ML-estimated thermal conductivity κ of NbS2O4 at 300 K: 2.88 W m⁻¹ K⁻¹

ML-estimated thermal conductivity κ of BrNd$_{3}$Se$_{4}$ at 300 K: 1.54 W m⁻¹ K⁻¹

ML-estimated thermal conductivity κ of SrSn$_{2}$GeBiSb$_{2}$ at 300 K: 2.13 W m⁻¹ K⁻¹

ML-estimated thermal conductivity κ of Cd$_{3}$Al$_{2}$Rh$_{3}$ at 300 K: 42.4 W m⁻¹ K⁻¹

ML-estimated thermal conductivity κ of Nd0.9Ta0.1Zn at 300 K: 8.6 W m⁻¹ K⁻¹

ML-estimated thermal conductivity κ of Ag$_{10}$Sb$_{3}$ at 300 K: 12.9 W m⁻¹ K⁻¹

ML-estimated thermal conductivity κ of Y$_{6}$Zr$_{6}$Ti$_{5}$O$_{31}$ at 300 K: 1.95 W m⁻¹ K⁻¹

ML-estimated thermal conductivity κ of LiBe0.8Cd3.2P3 at 300 K: 1.93 W m⁻¹ K⁻¹